Estimated by a model fitted to DFT

MgPd(111) with a HfW₂(100) overlayer; estimated r²SCAN+rVV10; W_sep 3.96 J/m²
Pnnm NiSb2(010) on Pnma GeSe(001); estimated r²SCAN+rVV10 (remark: this method failed a lab check: work of separation); W_sep 0.53 J/m²
YPd₃(111) with a Pd₂Ge(112̄1) overlayer; estimated r²SCAN+rVV10; W_sep 3.02 J/m²
SrO₂(001) with an A15 W(100) overlayer; estimated r²SCAN+rVV10 (remark: this method failed a lab check: work of separation); W_sep 5.4 J/m²